Machine-learning estimates, not calculations

scandium sesquioxide in Ia-3, no. 206, Sb_i diffusion, bixbyite, net charge +5 / estimated r²SCAN / migration barrier 2.5 eV
sapphire (aluminum(III) oxide), substitutional Sn on the Al site complexed with substitutional Zn on the Al site / estimated HSE / association energy ((Sn_Al-Zn_Al)^2- formed from Sn_Al^1- + Zn_Al^1-, energy cost of separating the pair) -0.3 eV
rocksalt magnesium monoxide, substitutional Na on the Mg site complexed with substitutional Sr on the Mg site / ML-HSE / association energy ((Na_Mg-Sr_Mg)^1- formed from Na_Mg^1- + Sr_Mg^0, energy cost of separating the pair) 0.02 eV
trisilicon tetranitride in P63/m, no. 176, Zn_i diffusion, β-phase, net charge 0 / surrogate r²SCAN / migration barrier 0.09 eV
zincblende zinc monosulfide, substitutional Nb on the Zn site complexed with substitutional Si on the Zn site / estimated HSE / association energy (neutral defects, energy cost of separating the pair) 0.47 eV
wurtzite aluminium nitride in P63mc, no. 186, substitutional Li on the Al site complexed with substitutional Sn on the Al site / ML-predicted HSE / association energy ((Li_Al-Sn_Al)^2+ formed from Li_Al^1+ + Sn_Al^1+, energy cost of separating the pair) -0.17 eV
germanium(IV) oxide in P42/mnm, no. 136, Cr_i diffusion, rutile, net charge +4 / ML-estimated r²SCAN / migration barrier 1.34 eV
hafnium zirconate in Pc, no. 7, substitutional P on the O site complexed with substitutional Y on the Zr site, modeled as an ordered alloy / ML-predicted HSE (remark: shallow levels aren't counted) / trap level Et − Ev (4+/2+) 2.24 eV
cubic yttrium sesquioxide, substitutional Mg on the Y site complexed with substitutional Ta on the Y site / surrogate HSE / association energy ((Mg_Y-Ta_Y)^1+ formed from Mg_Y^1- + Ta_Y^2+, energy cost of separating the pair) 0.75 eV
4H-carborundum, substitutional Al on the C site complexed with substitutional Cl on the C site / ML-predicted HSE / association energy (neutral defects, energy cost of separating the pair) 2.04 eV
low quartz (silicon(IV) oxide), substitutional Ga on the O site complexed with substitutional Mg on the Si site / ML-estimated HSE (remark: shallow levels aren't counted) / acceptor ionization energy (0/1−) 4.76 eV
Si in Fd-3m, Zr migration by the interstitial mechanism, diamond-cubic, charge 0 / estimated HSE / migration barrier 2.21 eV
monoclinic HfO2 in P21/c, interstitial Cu next to interstitial O / estimated HSE / association energy ((Cu_i-O_i)^1- formed from Cu_i^1+ + O_i^2-, energy cost of separating the pair) 0.92 eV
cubic indium monophosphide in F-43m, no. 216, substitutional Ga on the P site complexed with substitutional Re on the In site / ML-estimated HSE / association energy (EF at the VBM, energy cost of separating the pair) 0.14 eV
indium gallium zinc oxide in P2/m, no. 10, substitutional Y on the In site complexed with Li at an interstitial site, modeled as an ordered alloy / estimated HSE / association energy ((Y_In-Li_i)^1+ formed from Y_In^0 + Li_i^1+, energy cost of separating the pair) 0.05 eV
wurtzite gallium mononitride in P63mc, no. 186, substitutional Ta on the Ga site complexed with a Ga self-interstitial / estimated HSE (remark: shallow levels aren't counted) / trap level Et − Ev (1+/0) 3.04 eV
zincblende gallium monoarsenide in F-43m, no. 216, substitutional Cl on the As site complexed with a Ga antisite on the As site / ML-predicted HSE / association energy (EF at midgap, energy cost of separating the pair) 1.19 eV
C in Fd-3m, Pt on C's site next to interstitial Cr / estimated HSE / association energy ((Pt_C-Cr_i)^1+ formed from Pt_C^0 + Cr_i^1+, energy cost of separating the pair) 3.34 eV
rutile SnO2 in P42/mnm, Hf on Sn's site next to interstitial Be / ML-HSE / association energy (neutral defects, energy cost of separating the pair) 0.21 eV
zincite (zinc monoxide), substitutional Ga on the O site complexed with substitutional Ga on the Zn site / ML-HSE / association energy ((Ga_O-Ga_Zn)^0 formed from Ga_O^1- + Ga_Zn^1+, energy cost of separating the pair) 1.03 eV
BAs in F-43m, Zr migration by the interstitial mechanism, zinc-blende, charge +1 / estimated r²SCAN / migration barrier 2.98 eV
2H-WSe2 in P63/mmc, P on Se's site next to Si on Se's site / surrogate HSE (remark: shallow levels aren't counted) / acceptor ionization energy (0/1−) 0.31 eV
monoclinic ZrO2 in P21/c, In on Zr's site next to Mg on Zr's site / surrogate HSE / association energy ((In_Zr-Mg_Zr)^0 formed from In_Zr^1- + Mg_Zr^1+, energy cost of separating the pair) 0.82 eV
LaAlO3 in R-3c, N migration by the interstitial mechanism, rhombohedral, charge -3 / estimated r²SCAN / migration barrier 1.62 eV